Estimated by a model fitted to DFT

At the estimated r2SCAN+rVV10 level, HoHg(110)/ZnCl$_{2}$(010) (remark: this method failed a lab check: work of separation) shows an ideal work of separation of 1.5 J/m^2. At the estimated r2SCAN+rVV10 level, P63/mmc Sr(0001) on C2/m SrBi2O4(100) (remark: this method failed a lab check: work of separation) shows an ideal work of separation of 0.49 J/m^2. At the estimated r2SCAN+rVV10 level, Im-3m W(111) on Fm-3m PtSn2(111) shows an ideal work of separation of 3.4 J/m^2. At the estimated r2SCAN+rVV10 level, I41/amd MoB(001) on I4/mmm TiAl3(001) shows an ideal work of separation of 4.25 J/m^2. At the estimated r2SCAN+rVV10 level, NbPd$_{3}$(001)/Sb$_{2}$S$_{3}$(100) (remark: this method failed a lab check: work of separation) shows an ideal work of separation of 2.36 J/m^2. At the estimated r2SCAN+rVV10 level, a film of Al(111) on B-terminated MgB$_{2}$(10−14) (remark: this method has passed no lab check, and failed one on pairs that react) shows an ideal work of separation of 1.66 J/m^2. According to estimated r2SCAN+rVV10, LaZn(110)/InGaSb$_{2}$(001) [zincblende (100)] (remark: this method failed a lab check: work of separation) has an ideal work of separation of 1.69 J/m^2. At the estimated r2SCAN+rVV10 level, TiO(201)/BaZrO$_{3}$(100) (remark: this method failed a lab check: work of separation) shows an ideal work of separation of 1.96 J/m^2.